Predictions of a model fitted to DFT (not simulated directly).

formula	symmetry	system	theory	remark	result
Sb(0001)–monolayer phosphorene interface	-	-	ML-r2SCAN+rVV10	-	unrelaxed separation energy per unit area 0.31 J m-2
SrCdSb	C2/m	-	ML-DFT-r2SCAN	-	high-frequency dielectric constant ε∞ (r2SCAN) 12.7
Al(111) in contact with andalusite-structured Al2SiO5(101)	-	-	ML-r2SCAN+rVV10 with HSE06 band edges	-	barrier height ΦBn 2.25 eV
amorphous Co69Hf31	-	-	ML-DFT-r2SCAN	a learned potential made the glass	energy of formation from the elements -0.11 eV per atom
amorphous As75Ca25 oxide	-	-	ML-r2SCAN+rVV10	a learned potential made the glass	energy of formation from the elements -1.92 eV per atom
YF3	P63/m	interstitial H	ML-r2SCAN with HSE06 band edges	further charges may be stable	transition level ε(+/0) measured from the VBM 6.74 eV
La2Mg4RhIr	Amm2	(0 1 0) slab	ML-DFT-r2SCAN	-	r2SCAN-calculated adsorption energy E_ads for H2O -0.89 eV
Cu5ZnRuV6O23	P2_1	-	ML-r2SCAN+U	-	E_f -1.77 eV per atom
LiAgNb2O6	C2/m	(1 1 0) slab	ML-DFT-r2SCAN	-	ionization potential (IP) 6.87 eV
Ni2Al2Se5	P-3m1	temperature: 300	ML-r2SCAN+rVV10	-	isotropic average of the lattice thermal conductivity tensor at 300 K without isotopic disorder (phonon Boltzmann equation, r2SCAN meta-GGA) 9.4 W/m·K
TaB/Si(110) metal-semiconductor junction, with Be segregation	-	-	ML-r2SCAN with HSE06 band edges	this method failed a lab check	barrier height ΦBn 0.50 eV
rubidium hydride (RbH)	Fm-3m	Dy-on-Rb substitution (DyRb)	ML-r2SCAN+rVV10 with HSE06 band edges	further charges may be stable; 4f levels left out	transition level ε(+/0) measured from the VBM 3.39 eV